* ordered Hf0.5Zr0.5O2 (space group P-1, triclinic), (111) surface plane, from the bulk band edges: ML-DFT-r2SCAN valence band maximum below the vacuum level 7.2 eV
* SnS(100)/SiB3(100) junction: ML-r²SCAN+rVV10 with HSE06 band edges VBO (film − the substrate) 0.6 eV
* 39.9Sc2O3–60.1SiO2 glass (mol%): an ML model of a learned potential mass density (ρ) 3.1 g cm⁻³
* GdGa3Ni2Pd3 (space group I4mm): ML-DFT-r2SCAN unscreened plasma frequency 4.5 eV
* amorphous Al46Si31Sc13Mg10 oxide: an ML model of a learned potential mass density (ρ) 2.8 g cm⁻³
* film of ScNi5 on Si(100): ML-DFT-r2SCAN interfacial energy -0.9 J m⁻²
* YF3 (yttrium fluoride) (space group Pnma, orthorhombic), interstitial F (F_i) diffusion, ion charge: -1, path: the easiest: ML-r²SCAN on a learned potential's paths migration energy 0.1 eV
* BaAuGaO4 (space group Pnna): ML-DFT-r2SCAN shear modulus G 25 GPa
* Td-WTe2/1L-MoSi2N4 contact: ML-r²SCAN+rVV10 with HSE06 band edges (remark: this method failed a lab check) ΦBn 0.9 eV
* Cd(0001) on LiGaO2(010) (β-NaFeO2 structure): ML-r²SCAN+rVV10 (remark: this method failed a lab check) interfacial cleavage energy 0.8 J m⁻²
* Y4CdS2 (space group Cmcm), (130) surface: ML-DFT-r2SCAN surface energy per unit area 0.9 J m⁻²
* 63.9In2O3–26.2ZnO–9.8SnO2 glass (mol%): ML-r²SCAN+rVV10 (remark: a learned potential made the glass) mass density (ρ) 6.7 g cm⁻³